Neural-network predictions for real and hypothetical materials:

formula, space group, system, functional, remark, result
"β-Al0.25In0.25Ga1.5O3/β-Lu0.5Sc1.5O3 heterojunction, pseudomorphic on β-Al0.25Ga1.75O3(010)", -, -, an ML model of a dielectric-dependent hybrid + SOC, this method failed a lab check, hole barrier from the first layer into the second -0.34 eV
PbTi2O5, #55, "pair of Pb_Ti and Ti_Pb antisite defects, charge: 0", ML-r2SCAN, -, energy to exchange two nearby atoms 2.15 eV
Ba2Gd2Co4O11, #10, -, ML-r2SCAN+U, -, shear modulus 76 GPa
4H-SiC channel with an a-GaO1.09N0.27 dielectric, -, -, ML-r2SCAN with hybrid band edges, a learned potential made the glass; this method failed a lab check, electron barrier -1.21 eV
YScGeTe3, #5, -, ML-optB86b-vdW, -, predicted band gap 0.10 eV
"amorphous ZrO2–Al2O3 (83 mol% ZrO2, 17 mol% Al2O3)", -, -, ML-r2SCAN, a learned potential made the glass, static dielectric constant 19.7
Tm3V4AgHgO16, Imma, -, ML-r2SCAN, -, mean electron effective mass 2.73 m_e
Zn0.1875Cd0.8125Se/In0.375Al0.625As on InP(001), -, -, ML-HSE06 + SOC, this method failed a lab check, hole barrier from the first layer into the second -0.53 eV
LiW7, #225, -, ML-r2SCAN, -, shear modulus 129 GPa
TaMn6Si, #38, (1 2 2) surface, ML-r2SCAN, -, surface energy 1.89 J/m2
Cd2SeTe, P-4m2, Se on Cd's site, ML-r2SCAN+rVV10 with HSE06 band edges, further charges may be stable, transition level above valence band (+1/0) 0.23 eV
SrCu2ZnAl, Imm2, -, ML-PBEsol, -, phonon-limited resistivity at 300 K 14.7 μΩ cm